Surrogate-model predictions

formula; symmetry; system; functional; result
β-Ga2O3; C2/m; Ag on Ga's site next to W on Ga's site; ML-HSE06 hybrid DFT; binding energy (positive if they attract) (between neutral defects) 4.23 eV
2H-tungsten diselenide; P6_3/mmc, no. 194; Li_W–Na_W center; estimated HSE06 hybrid DFT; binding energy (positive if they attract) (Li_W(-1) + Na_W(-1) → Li_W–Na_W(-2)) 1.84 eV
wurtzite gallium nitride; -; Si_Ga–Ti_Ga center; ML-estimated HSE06 hybrid DFT; binding energy (positive if they attract) (Si_Ga(+1) + Ti_Ga(0) → Si_Ga–Ti_Ga(+1)) 0.08 eV
wurtzite AlN; P63mc; C on N's site next to interstitial Na; ML-predicted HSE06 hybrid DFT; binding energy (positive if they attract) (C_N(+3) + Na_i(+1) → C_N–Na_i(+4)) -0.59 eV
α-quartz silica; P3_221, no. 154; Ge_Si–P_Si center; surrogate HSE06 hybrid DFT; binding energy (positive if they attract) (Fermi level at the conduction band's bottom) 0.53 eV
diamond cubic silicon; Fd-3m, no. 227; Zn_Si–Fe_i center; estimated HSE06 hybrid DFT; binding energy (positive if they attract) (between neutral defects) 1.72 eV
zinc blende indium phosphide; F-43m, no. 216; Cl_P–Se_P center; ML-HSE06 hybrid DFT; binding energy (positive if they attract) (Cl_P(+2) + Se_P(+1) → Cl_P–Se_P(+3)) -0.52 eV
4H-silicon carbide; P6_3mc, no. 186; In_C–F_i center; ML-predicted HSE06 hybrid DFT; binding energy (positive if they attract) (In_C(0) + F_i(-1) → In_C–F_i(-1)) 0.88 eV